A fitted model's guesses for materials that may not exist.

With ML-HSE, we obtain for Li$_{Mg}$ in monoclinic magnesium molybdate (P2/c) (remark: further charges may be stable) an ε(0/-) − E$_v$ of 0.84 eV.
Calculations on Hf$_{Sr}$ in monoclinic SnHfSrS$_5$ (P2$_1$/m) with ML-r2SCAN with HSE06 band edges (remark: further charges may be stable) yield an ε(0/-) − E$_v$ of 1.53 eV.
Calculations on Ag$_{Sn}$ in monoclinic SnCr$_2$Ag$_2$S$_6$ (C2/m) with ML-HSE (remark: further charges may be stable) yield an ε(0/-) − E$_v$ of 0.65 eV.
Calculations on C on O's site in Ba2SiO4 (Pnma) with ML-HSE (remark: further charges may be stable) yield an ε(0/-) − E$_v$ of 3.70 eV.
With ML-r2SCAN+rVV10 with HSE06 band edges, we obtain for Mg$_{Al}$ in monoclinic Al$_2$Ca$_4$Te$_2$Se$_5$ (P2$_1$/c) (remark: further charges may be stable) an ε(0/-) − E$_v$ of 0.45 eV.
Calculations on N$_{O}$ in monoclinic TaAuO$_4$ (C2/c) with ML-HSE (remark: further charges may be stable) yield an ε(0/-) − E$_v$ of 2.26 eV.
Calculations on V$_{Si}$ in triclinic Ca$_5$Si$_2$N$_7$ (P$\bar{1}$) with ML-r2SCAN with HSE06 band edges (remark: further charges may be stable) yield an ε(0/-) − E$_v$ of 1.62 eV.
Calculations on V$_{Au}$ in orthorhombic SnAu$_2$CaSe$_4$ (I222) with ML-DD-RSH-CAM (remark: further charges may be stable) yield an ε(0/-) − E$_v$ of 0.15 eV.